Estimates, from a fitted model

# ML-estimated average atomic volume [Å³]; ML-estimated shear modulus G [GPa]; ML-estimated enthalpy of formation [eV/atom]; ML-estimated temperature of fusion [K]
zirconium palladium tin sulfide (ZrPdSnS₄) | 21.1, 25.1, -1.03, 1283
Pt₀.₉₄Mn₀.₀₆ intermetallic | 15.10, 70, -0.06, 1850
barium promethium mercury oxide (BaPm₂Hg₄O₈) | 17.19, 25.8, -1.96, 1406
Tm₂Si₀.₂₅Ge₀.₇₅O₄CN₂ (P1̄) | 12.82, 48.1, -2.35, 1592
C₉H₈ClF₃N₂O | 10.71, 4.80, -0.33, 419
Ba₀.₆Sr₀.₄Zr₀.₇₅Ti₀.₂₅O₃ | 13.90, 91, -3.57, 2282
CoH4(FO)2 | 8.91, 21.0, -1.47, 569
GaH₁₁C₄O₂N₂ | 8.92, 8.9, -0.39, 407
WAs₂O₇ | 13.90, 31.0, -1.65, 968
CeB₅ClO₁₁ (P2₁/c) | 12.82, 32.4, -2.55, 1022
CsRb₂BN₂ | 24.1, 9.2, -0.57, 848
Ca2HoNbO6 | 13.01, 78, -3.43, 2521
Lu12H4C18F | 12.14, 68, -0.59, 2084
zirconium tin antimonide (Zr₂SnSb₃) | 23.8, 53, -0.69, 1612
Ba₂F₂Mn₂OS₂ | 18.74, 35.0, -2.61, 1578
CuPbCl6 | 26.3, 7.2, -0.77, 458